These calculated values have been blurred a little, so none is exact

According to approximate HSE06, Ga on Mg's site next to Li on Mg's site in rock-salt MgO has a 0/-2 level relative to the VBM of 6.13 eV.